Neural-network predictions for materials that may not exist (not calculations).

Compound & Symmetry & Theory & Effective mass of electrons [m₀] \\
\hline
Mg$_{5}$Be$_{3}$Ge$_{2}$Se$_{4}$S$_{8}$ & P2$_{1}$/c & ML-r2SCAN+rVV10 & 0.7 \\
CsAgZrS$_{3}$ & P$\bar{1}$ & ML-r2SCAN+rVV10 & 1.2 \\
Cs$_{3}$Na$_{2}$AgSb$_{2}$ & R$\bar{3}$m & ML-r2SCAN+rVV10 & 0.26 \\
Ca$_{3}$CdI$_{8}$ & R$\bar{3}$m & ML-r2SCAN+rVV10 & 0.6 \\